Wherever a method is named below, the value is a machine-learned estimate of what it would give, not a calculation or measurement. Some random noise has been added.

Note on Al on a host lattice site at the interface of a-Hf0.9Si0.1O1.45N0.36 on SiGe(100) (remark: an idealized interface; a learned potential made the glass): interfacial segregation energy (energy at the preferred interface site, taking the semiconductor interior as zero) with ML-estimated r2SCAN is -1.0 eV.
The short answer is that the ML-estimated r2SCAN segregation energy for an extra Co atom between lattice sites at the boundary between Ge(110) and a film of C49-TiSi2 (remark: an idealized interface) is -2.2 eV.
Estimated solute segregation energy (energy with the dopant at its preferred interface site less that with it in the semiconductor) for a single Ga atom replacing Si at the Si(110) face beneath a layer of Hf2Au (remark: an idealized interface) (ML-estimated r2SCAN): -0.82 eV.
Within the ML-estimated r2SCAN approximation, the segregation energy (energy change on moving the dopant from inside the semiconductor to its most stable interface site) for an interstitial Au atom at the junction of NiGa and Ge(100) (remark: an idealized interface) takes the value -1.6 eV.
The table lists the ML-estimated r2SCAN segregation energy per dopant atom for Sn on a host lattice site at the boundary between Si(100) and a film of Ni2B (remark: an idealized interface) as about -0.4 eV.
For reference, the ML-estimated r2SCAN segregation energy (minimum dopant energy over interface sites minus its energy within the semiconductor) for interstitial Nb at the buried interface of Nb5Si3 (relaxed from COD 1528784)-covered Ge(100) (remark: an idealized interface) is about -3.2 eV.
For a single Se atom replacing Ge at the junction of NiSi2 and Ge(110) (remark: an idealized interface), we find the ML-estimated r2SCAN solute segregation energy (energy with the dopant at its preferred interface site less that with it in the semiconductor) to be -1.19 eV.
What does ML-estimated r2SCAN give for the best-site segregation energy of a single In atom replacing Si at the SiGe(100) face beneath a layer of Er5Si3 (remark: an idealized interface)? about -1.17 eV.
Result for substitutional Se at the interface that Ge(100) forms with PtGe2 (CaCl2 type) (remark: an idealized interface), ML-estimated r2SCAN level, segregation energy (energy change on moving the dopant from inside the semiconductor to its most stable interface site): -2.39 eV.
The ML-estimated r2SCAN prediction for the best-site segregation energy (interface minus semiconductor interior) of the Hf interstitial where NiSi2 (fluorite type) meets Si(110) (remark: an idealized interface) is -2.1 eV.
If ML-estimated r2SCAN is used for a single H interstitial at the junction of PdGe (MnP type) and Ge(100) (remark: an idealized interface), the resulting interface segregation energy (referenced to the dopant inside the semiconductor, negative if the best interface site attracts it) is about -1.0 eV.
The value we adopt for the ML-estimated r2SCAN segregation energy (negative when the best interface site is more stable than a site inside the semiconductor) of P on the Si sublattice where TiNi2Ga (relaxed from COD 1522461) meets Si(100) (remark: an idealized interface) is about -0.7 eV.
With exchange and correlation described by ML-estimated r2SCAN, the energy of segregation (dopant at the optimal interface site minus dopant in the semiconductor) for MoSi2 (MoSi2 type) on Ge(111) with one Se atom in place of a host Ge atom at the interface (remark: an idealized interface) is -1.8 eV.
For P on a host lattice site at the Os/SiGe(100) interface (remark: an idealized interface), ML-estimated r2SCAN gives the interface segregation energy (lowest-energy interface site minus semiconductor bulk site) as -0.9 eV.
